Approximate values from a learned model for possibly hypothetical materials (not calculations)

With ML-r2SCAN+rVV10 with HSE06 band edges, we obtain for Cd(0001) on LiTaO3(11−20) (lithium niobate structure) an electron barrier of 0.8 eV.
With ML-r2SCAN+rVV10 with HSE06 band edges, we obtain for Sn(100) on top of CaF2(110) an electron barrier of 4.4 eV.
With ML-HSE06 hybrid DFT, we obtain for Pd2UCl4F2 (C2/m, monoclinic) an estimated band gap of 1.7 eV.
Calculations on a MgReN3(112) slab (Cmme, orthorhombic) (from the bulk band edges) with ML-HSE06 hybrid DFT yield an ionization potential of 6.5 eV.
With ML-r2SCAN meta-GGA, we obtain for MgGa2S4 (C2221, orthorhombic) a formation energy of -1.1 eV per atom.
With ML-RPBE, we obtain for a Bi3InO6(0001) slab (R3, rhombohedral) an adsorption energy of N by RPBE of 2.5 eV.
Calculations on Na2AsSe2S (C2/m, monoclinic) with ML-r2SCAN+rVV10 (remark: without LO-TO splitting) yield a highest zone-center phonon frequency of 393 cm⁻¹.
Calculations on Ta3B4 (Immm) with ML-r2SCAN meta-GGA yield a mean linear thermal expansion at 300 K of 5 ppm/K.
With ML-HSE06 hybrid DFT, we obtain for the V_O defect in ZnZrO3 (R-3c, rhombohedral) (remark: further charges may be stable) a transition level above valence band (+1/0) of 3.5 eV.
Calculations on Zr/Th site exchange in ThZr4 (I4/m, tetragonal) (charge: 0) with ML-r2SCAN meta-GGA yield an energy to exchange two nearby atoms of 0.1 eV.
With ML-r2SCAN meta-GGA, we obtain for an AlP(111) slab (F-43m, cubic) (from the bulk band edges) an ionization potential of 5.6 eV.
With ML-r2SCAN with HSE06 band edges, we obtain for the Mg_Al defect in GaAl2N3 (Cc, monoclinic) (remark: further charges may be stable) a transition level above valence band (0/-1) of 0.9 eV.
With ML-r2SCAN+rVV10, we obtain for the Bi4Te3S3 bilayer (remark: this method failed a lab check) a work of separation of 0.28 J/m².
With ML-r2SCAN+rVV10, we obtain for P-3m1 SrMg2N2(0001) on P63/mmc YCuO2(10-10) (remark: this method failed a lab check) a work of separation of 1.1 J/m².
With ML-HSE06+SOC, we obtain for the GaAs/Si heterojunction, pseudomorphic on Ge(110) (remark: this method failed a lab check) a hole barrier from the first layer into the second of 0.1 eV.
With ML-r2SCAN+rVV10 with HSE06 band edges, we obtain for a Ru(11-20) contact to 1L-MoSSe (S side down) (remark: this method failed a lab check) an electron barrier of 0.8 eV.
Calculations on Ca3SiGe2Ru3Se15 (P2/m, monoclinic) with ML-r2SCAN meta-GGA yield a bulk modulus of 49 GPa.
With ML-r2SCAN+rVV10 with HSE06 band edges, we obtain for the V_Sm defect in KSmGeSe4 (P21, monoclinic) (in the growth that favours it most) (remark: further charges may be stable) a formation energy with Fermi level in mid gap of 1.5 eV.
With ML-r2SCAN+rVV10 with HSE06 band edges, we obtain for NiSi(001) (Pnma) on a ZrS3(001) (P21/m) substrate (remark: this method failed a lab check) an electron barrier of 0.3 eV.
Calculations on amorphous Ge24Se41Te35 with ML-r2SCAN+rVV10 (remark: a learned potential made the glass) yield a formation energy of -0.1 eV/atom.
Calculations on Te-doped Ti at 400 K with ML-r2SCAN meta-GGA yield a free energy of segregation to grain boundaries of -0.5 eV.
Calculations on amorphous Zr46Al36Zn18 oxynitride with 21% N with ML-r2SCAN with HSE06's shift (remark: a learned potential made the glass; this method failed a lab check) yield an estimated Tauc gap of 3.9 eV.
With ML-HSE06 hybrid DFT, we obtain for ordered W1.5Mo0.5S7 (Ccce, orthorhombic) an estimated band gap of 1.8 eV.
Calculations on NiMoO2 (R-3m, rhombohedral) with ML-r2SCAN+U yield a bulk modulus of 190 GPa.